Estimated by a model fitted to DFT

The Ta_Al-Cuᵢ complex in α-Al₂O₃ in R3̄c, rhombohedral was studied in surrogate HSE06 (remark: shallow levels aren't counted), where its double donor level (+2/+1) above E_v equals 5.09 eV. The Cu_C-O_C complex in 3C-SiC was studied in ML-HSE06 (remark: shallow levels aren't counted), where its donor level (+1/0) above E_v equals 0.99 eV. The Be_Ga-Mg_Ga complex in CuAu-type InGaAs₂ (atomically ordered alloy) was studied in surrogate HSE06 (remark: shallow levels aren't counted), where its transition level (0/-2) above E_v equals 0.13 eV. Within ML-HSE06, the Fe_Hf-Va_Hf complex in monoclinic HfO₂ in P2₁/c, monoclinic (remark: shallow levels aren't counted) is found to have a double acceptor level (-1/-2) above E_v of 2.12 eV.